tetragonal Zn8Ga (#139); ML-DFT-r2SCAN; unscreened plasma frequency 9.87 eV
Fe3Co3NiIr2Pt3 (P4/mmm); ML-DFT-r2SCAN; unscreened plasma frequency 4.82 eV
tetragonal GaMo2WB3 (#119); ML-DFT-r2SCAN; unscreened plasma frequency 4.01 eV
tetragonal AuCuGe (#129); ML-DFT-r2SCAN; intraband plasma energy at the r2SCAN level 7.26 eV